According to ML-r²SCAN+rVV10, Ba2MgZr3O9 [P4/mmm] has an effective mass of electrons of 0.61 m₀.